At the ML-r2SCAN level, VPd5Pt5 (P1) shows a compression modulus of 222 GPa.
According to ML-r²SCAN+rVV10, GeO2(100) (rutile type) with a Zn(0001) overlayer (remark: this method failed a lab check) has a reversible work per unit area to separate the interface into two free surfaces of 0.44 J/m².
According to ML-r²SCAN+rVV10, amorphous Sb78Hf22 oxide (remark: a learned potential made the glass) has a formation energy E_f of -1.90 eV atom⁻¹.
According to ML-r²SCAN+rVV10 with HSE06 band edges, the Cd(0001)–BiOI monolayer interface (remark: this method failed a lab check) has a φBn of -0.49 eV.
According to ML-r²SCAN+rVV10, amorphous Sn41Zn33Zr23Ga3 oxide (remark: a learned potential made the glass) has a modulus of elasticity of 121 GPa.
According to ML-r²SCAN+rVV10, zircon-structured YPO4(100) with a Rh(111) overlayer (remark: this method failed a lab check) has a reversible work per unit area to separate the interface into two free surfaces of 0.92 J/m².
According to ML-r2SCAN, Ag2Ga6Zn4Zr9 (Fm-3m) has a predicted energy band gap of 0.00 eV.
At the ML-r²SCAN+rVV10 level, a (10-10)-oriented surface of Ga2Zn3S6 (R3) shows a surface energy γ of 0.70 J/m².